Machine-learning estimates:

When the (101) facet of NiMn2S4 (C2/m) is calculated with ML-r²SCAN, the vacuum work function is 5.46 eV.
When the (331) facet of LiOAl2 (Fm-3m) is calculated with ML-r²SCAN, the vacuum work function is 3.39 eV.